Machine-learning estimates, not calculations

With ML-estimated HSE06, we obtain for Lu occupying one In site paired with substitutional W on the In site at nearest-neighbour distance in zinc-blende InP in F-43m (remark: shallow levels aren't counted) a transition level above valence band (+2/+1) of 0.65 eV.